Machine-learning estimates, not calculations

## hafnon, HfSiO4, extra, interstitial nitrogen atom beside a molybdenum atom occupying a silicon site
ML-predicted HSE06 results
remark: shallow levels aren't counted
energy of the +3/+2 transition below the conduction band bottom: 5.83 eV

## zinc-blende BAs, +2 state of vacancy-mediated Sr_B (V_B partner)
ML-predicted r2SCAN results
migration energy: 3.59 eV

## wurtzite BeO [P63mc], complex of W replacing a Be atom and an Y atom occupying a Be site
estimated HSE06 results
remark: shallow levels aren't counted
transition level above valence band (0/-1): 7.32 eV

## hexagonal La2O3, F replacing an O atom next to Mg at a La site
ML-HSE06 results
remark: shallow levels aren't counted
+1/0 ionization level above the VBM: 0.64 eV

## bulk 2H-WSe2, substitutional Ag on the W site next to one C atom in place of a host Se atom
ML-HSE06 results
binding energy evaluated at mid-gap: 0.54 eV

## Ge-I, single Cr interstitial adjacent to a single In atom replacing Ge
ML-predicted HSE06 results
neutral binding energy: 1.24 eV

## SiC [F-43m], 0 state of interstitial Mg atoms, 3C
surrogate r2SCAN results
energy barrier for diffusion (excluding formation): 2.09 eV

## CaF2, vacancy-assisted Cl on F sites (with V_F) in the +1 charge state, fluorite-type
ML-estimated r2SCAN results
migration enthalpy: 1.63 eV

## monoclinic ZrO2, Y occupying one Zr site and Fe on the Zr sublattice on neighbouring sites
ML-predicted HSE06 results
reaction energy gain for Fe_Zr(-1) + Y_Zr(-1) → Fe_Zr–Y_Zr(-2): -0.08 eV

## wurtzite GaN, substitutional cadmium on the gallium sublattice paired with a Mn_i interstitial
ML-estimated HSE06 results
remark: shallow levels aren't counted
transition level above valence band (+2/+1): 1.2 eV

## quartz-type GeO2, Si on the O site beside a Ba atom occupying a Ge site
estimated HSE06 results
remark: shallow levels aren't counted
ε(-1/-2) above the valence band maximum: 4.74 eV

## MgO [Fm-3m], migration of interstitial Sb, rock-salt, charge +3
ML-r2SCAN results
kinetic barrier to long-range diffusion: 2.27 eV

## diamond (C), Te_C-V_C complex
ML-estimated HSE06 results
binding energy for Te_C(0) + v_C(-1) → Te_C–v_C(-1): 10.73 eV

## zinc-blende AlAs, F interstitial adjacent to C occupying one As site
estimated HSE06 results
binding energy (positive if they attract) (between neutral defects): 1.81 eV

## rutile TiO2, Zn on the Ti site paired with a Ti vacancy with charge -6
ML-estimated HSE06 results
migration energy: 1.53 eV

## cubic Y2O3 [Ia-3], Nb on Y's site next to Si on O's site
ML-predicted HSE06 results
charge-neutral pair binding energy: 2.95 eV